Estimates from a network trained on simulations for materials that may not exist (not first-principles results)

We ran an ML model of the study of a defect (r2SCAN+rVV10, against HSE06's band edges) on interstitial Cd in K2PdTe2 in Immm (remark: further charges may be stable) and found that its formation energy of the defect with the Fermi level at mid-gap, under growth conditions that favour it is 1.72 eV.
We ran ML-r2SCAN with HSE06 band edges on hydrogen at an interstitial site in kesterite-type Ag<sub>2</sub>ZnGeSe<sub>4</sub> (at the allowed chemical potentials that minimize its formation energy) (remark: further charges may be stable) and found that its formation energy with the Fermi level at midgap is 1.33 eV.
We ran ML-r2SCAN+rVV10 with HSE06 band edges on a phosphorus vacancy in CsKAsP<sub>2</sub> in C2/m, monoclinic (at the allowed chemical potentials that minimize its formation energy) (remark: further charges may be stable) and found that its formation energy with the Fermi level at midgap is 0.89 eV.
We ran ML-r2SCAN with HSE06 band edges on a niobium vacancy in RbNbSn<sub>2</sub>H<sub>2</sub>Cl<sub>6</sub>O<sub>3</sub> in P2<sub>1</sub>, monoclinic (at the allowed chemical potentials that minimize its formation energy) (remark: further charges may be stable) and found that its formation energy with the Fermi level at midgap is 3.78 eV.
We ran an ML model of the study of a defect (r2SCAN+rVV10, against HSE06's band edges) on hydrogen at an interstitial site in bismuth selenochloride in Pnma, orthorhombic (remark: further charges may be stable) and found that its formation energy of the defect with the Fermi level at mid-gap, under growth conditions that favour it is 0.90 eV.
We ran ML-r2SCAN with HSE06 band edges on nitrogen substituting for oxygen in Ba<sub>2</sub>Sn<sub>3</sub>O<sub>8</sub> in C2/m, monoclinic (at the allowed chemical potentials that minimize its formation energy) (remark: further charges may be stable) and found that its formation energy with the Fermi level at midgap is 3.06 eV.
We ran ML-r2SCAN with HSE06 band edges on a fluorine vacancy in K<sub>2</sub>LiGa<sub>3</sub>F<sub>12</sub> in R-3m, rhombohedral (at the allowed chemical potentials that minimize its formation energy) (remark: further charges may be stable) and found that its formation energy with the Fermi level at midgap is -0.35 eV.
We ran an ML model of the study of a defect (r2SCAN+rVV10, against HSE06's band edges) on copper substituting for tin in kesterite Ag<sub>2</sub>CdSnS<sub>4</sub> (remark: further charges may be stable) and found that its formation energy of the defect with the Fermi level at mid-gap, under growth conditions that favour it is 1.62 eV.
We ran ML-r2SCAN with HSE06 band edges on tin substituting for bismuth in BaCaCdBi<sub>2</sub> in Cmc2<sub>1</sub>, orthorhombic (at the allowed chemical potentials that minimize its formation energy) (remark: further charges may be stable) and found that its formation energy with the Fermi level at midgap is 0.28 eV.
We ran ML-r2SCAN+rVV10 with HSE06 band edges on strontium substituting for mercury in HgZn<sub>3</sub>Te<sub>4</sub> in Pmn2<sub>1</sub>, orthorhombic (at the allowed chemical potentials that minimize its formation energy) (remark: further charges may be stable) and found that its formation energy with the Fermi level at midgap is 1.44 eV.
When copper at an interstitial site in Al<sub>4</sub>GeO<sub>8</sub> in C2/m, monoclinic is calculated with an ML model of the study of a defect (r2SCAN, against HSE06's band edges) (remark: further charges may be stable), the formation energy of the defect with the Fermi level at mid-gap, under growth conditions that favour it is 1.66 eV.
When a tungsten-on-scandium antisite in ScWO<sub>4</sub>F in C2/m, monoclinic (at the allowed chemical potentials that minimize its formation energy) is calculated with ML-r2SCAN with HSE06 band edges (remark: further charges may be stable), the formation energy with the Fermi level at midgap is 0.45 eV.
When tin substituting for selenium in Cd<sub>4</sub>SSe<sub>3</sub> in Pmm2, orthorhombic is calculated with an ML model of the study of a defect (r2SCAN+rVV10, against HSE06's band edges) (remark: further charges may be stable), the formation energy of the defect with the Fermi level at mid-gap, under growth conditions that favour it is 2.06 eV.
When N_O in hexagonal BaSnSi3O9 in P-6c2 (in the growth that favours it most) is calculated with ML-r2SCAN with HSE06 band edges (remark: further charges may be stable), the formation energy with the Fermi level at midgap is 2.87 eV.
We ran ML-r2SCAN with HSE06 band edges on interstitial Na in BaWO4 in I41/a (in the growth that favours it most) (remark: further charges may be stable) and found that its formation energy with the Fermi level at midgap is 0.18 eV.
We ran an ML model of the study of a defect (r2SCAN, against HSE06's band edges, with one trapped carrier's self-interaction removed) on tin substituting for barium in Ba<sub>2</sub>LaAlSe<sub>5</sub> in Cmc2<sub>1</sub>, orthorhombic (remark: further charges may be stable) and found that its formation energy of the defect with the Fermi level at mid-gap, under growth conditions that favour it is 0.46 eV.